Task: estimate the ML-r2SCAN+rVV10 result for P63mc CdSe(11-20) on C2/m Zn2V2O7(021), fit 3 (remark: this method failed a lab check).
Answer: ideal work of separation 0.48 J/m2

Q: What does ML-GW (G0W0@r2SCAN) give for orthorhombic Mg₂Zn₃Hg₁₀S₁₅ (magnesium zinc mercury sulfide) (Imm2)?
A: The estimated band gap is 1.21 eV.

Task: estimate the ML-r2SCAN+rVV10 result for rhombohedral ordered AlAs₀.₂₅P₀.₇₅ (R3m).
Answer: α_V/3 at 300 K 3.5 ppm/K

Task: estimate the ML-r2SCAN+rVV10 with HSE06 band edges result for Ca₃AsN(110) on Sb₂Se₃(100).
Answer: valence band offset (Ca₃AsN relative to Sb₂Se₃) 1.04 eV

Task: estimate the ML-DD-r2SCANH with spin-orbit coupling result for BiRu2O5 (P21/m).
Answer: estimated band gap 0.63 eV

Task: estimate the ML-r2SCAN+rVV10 with HSE06 band edges result for Co(0001) on LiCl(001) (rock salt structure).
Answer: electron Schottky barrier 3.90 eV

Task: estimate the ML-DFT-r2SCAN result for Tl on CdSe(10-10).
Answer: energy per unit interface area 0.11 J/m2

Task: estimate the ML-r2SCAN with HSE06 band edges result for BePd on 3C-SiC(110) (remark: this method failed a lab check).
Answer: electron Schottky barrier 0.66 eV

Q: What does ML-r2SCAN+rVV10 give for amorphous Si39Ba39Zr22 oxide (remark: a learned potential made the glass)?
A: The ΔE_f is -3.31 eV/atom.

Q: What does ML-DFT-r2SCAN give for GeSiAsO (Pmc21)?
A: The heat of formation is -0.90 eV/atom.

Q: What does ML-DFT-r2SCAN give for tetragonal intermetallic CaMgAgGa₂ (I4̄m2)?
A: The heat of formation is -0.35 eV/atom.

Task: estimate the ML-r2SCAN with hybrid band edges result for a-Zn₀.₆Ho₀.₄O₁.₂ on a 4H-SiC substrate (remark: a learned potential made the glass; this method failed a lab check; 4f levels left out).
Answer: conduction band offset (Zn₀.₆Ho₀.₄O₁.₂ relative to 4H-SiC) -1.12 eV

Task: estimate the ML-r2SCAN with HSE06 band edges result for the N_O defect in rhombohedral AgInO₂ (silver indium oxide) (R3̄m) (remark: further charges may be stable).
Answer: E(+1/0) - E_VBM 0.23 eV

Q: What does ML-r2SCAN+rVV10 give for Ga(010) on Li3PO4(110) (lithiophosphate structure) (remark: this method failed a lab check)?
A: The ideal work of separation is 0.31 J/m2.

Task: estimate the ML-DFT-r2SCAN result for C8H24FeN2Se10Sn4 (I-4) (at 300 K).
Answer: κ_lat without phonon-isotope scattering 1.04 W/mK

Q: What does ML-DFT-r2SCAN give for cubic intermetallic MgTiRhIn (F4̄3m)?
A: The shear modulus is 45.9 GPa.

Task: estimate the ML-DFT-HSE06 result for orthorhombic SmO₂H₂Cl (Pnma) (remark: 4f levels left out).
Answer: estimated band gap 6.35 eV

Q: What does ML-DFT-r2SCAN give for SrZr7FeSiO19 (Pm)?
A: The κ_L (avg., isotopically pure, 300 K, r2SCAN-BTE) is 2.05 W/mK.

Task: estimate the ML-DFT-r2SCAN result for the (001) facet of orthorhombic Hf₃CO₄ (Pnma).
Answer: ionization energy 5.36 eV

Q: What does ML-r2SCAN+rVV10 give for amorphous Hf₀.₇₈K₀.₂₂Ox (remark: a learned potential made the glass)?
A: The ΔE_f is -3.55 eV/atom.

Task: estimate the ML-r2SCAN+rVV10 result for the Zn(0001)/Ti-terminated 312 MAX-type Ti₃SiC₂(0001) interface (remark: this method failed a lab check).
Answer: ideal work of separation 3.50 J/m2

Q: What does ML-r2SCAN+rVV10 give for Be4AlZnCuTe7 (I-4)?
A: The heat of formation is -0.44 eV/atom.

Task: estimate the ML-DFT-r2SCAN result for YCo₂ on ZnO(0001).
Answer: energy per unit interface area -4.52 J/m2

Task: estimate the ML-DFT-r2SCAN result for tetragonal PaBe₂Si₇Sn₄Os₄ (I4̄).
Answer: heat of formation -0.21 eV/atom